Surrogate-model predictions

{"compound": "cubic K2PdCl6(111)/cubic Tl2PtCl6(111)", "method": "ML-r2SCAN+rVV10", "work of separation W_sep [J/m2]": 0.3}
{"compound": "orthorhombic KAuO2(010)/half-Heusler LiAlSi(110)", "method": "ML-r2SCAN+rVV10", "work of separation W_sep [J/m2]": 0.6}